Estimated by a model fitted to DFT

ML-predicted r2SCAN+rVV10 gives ScB2 (11-20) (P6/mmm) on top of TiSb2 (101) (I4/mcm) a work of separation of 2.25 J/m².
ML-predicted r2SCAN+rVV10 predicts that Ag (111) (Fm-3m) on top of MoO2 (001) (P42/mnm) has a work of separation of 1.29 J/m².
ML-predicted r2SCAN+rVV10 predicts that Al(001) on MgF2(100) (rutile structure) (remark: this method failed a lab check: a work of adhesion's change between two substrates) has a work of separation of 0.22 J/m².
ML-predicted r2SCAN+rVV10 gives NbPd3 (001) (I4/mmm) on top of RuTe2 (100) (Pa-3) (remark: this method failed a lab check: work of separation) a work of separation of 2.76 J/m².
ML-predicted r2SCAN+rVV10 gives PdCoO2 (0001) (R-3m) on top of PbS (111) (Fm-3m) (remark: this method failed a lab check: work of separation) a work of separation of 1.44 J/m².
ML-predicted r2SCAN+rVV10 gives P21/c Co2Al9(001) on Pnma TiSi(001) a work of separation of 3.07 J/m².
ML-predicted r2SCAN+rVV10 gives I4/mmm TiH2(101) on Pm-3m MgPd(100) a work of separation of 2.41 J/m².
ML-predicted r2SCAN+rVV10 gives ScSi (010) (Cmcm) on top of K2SiF6 (110) (Fm-3m) (remark: this method failed a lab check: work of separation) a work of separation of 0.44 J/m².